Rough figures, taken from calculations and perturbed at random

Q: What does approximate HSE06 give for the Hf_{Si}-O_{i} complex in beta-silicon nitride?
A: The binding energy for p-type limit, EF = Ev (positive if bound) is 0.84 eV.

Task: estimate the approximate HSE06 result for migration of the Br interstitial in cubic SiC (silicon carbide) (F-43m, #216) (3C, charge state +1) (remark: r2SCAN's barrier changed by -0.31 eV from the smaller supercell to the larger, so it may not be converged in the cell's size; In r2SCAN a form with the displaced host atom further from the guest, or the host further rearranged, lies up to 0.4 eV below the lowest compact form).
Answer: barrier to long-range migration in three dimensions 1.75 eV